Estimates, from a fitted model

# ML-estimated enthalpy of formation from the elements [eV/atom]; ML-estimated thermal conductivity [W/mK]
Sc5S3, -1.65, 10
PdGe2, -0.34, 25
Sb3Pd, -0.28, 12
Si3Os, -0.18, 21
rubidium tetrabromopalladate, -1.41, 1.0
lead tellurate, -1.23, 2.0
Cu3SbN3, 0.35, 4.4
FeHO, -1.02, 4.5
Y2W3O12, -2.76, 2.8
lead(IV) iodide, -0.32, 0.45
Mg2Li4Co3Br8I6, -1.19, 1.0
Fe3C5, 0.22, 23
Mn(NH3)2Cl2, -0.73, 1.4
K6Hg7Pd2Se12, -0.68, 0.48
Na2CF6, -2.62, 1.9
H6LaNaRb2, -0.42, 1.7
SrCu2 (Fd-3m), -0.06, 58
mercury(II) arsenide, 0.06, 2.3
MgSi13, -0.01, 12
Ba0.06Sr0.94H2SO5, -1.99, 1.3
YbGd, -0.06, 6.0
NdMn2GaCo2, -0.28, 3.5
Mn3Ni2O8, -1.73, 5.3
Al2CoRh, -0.81, 80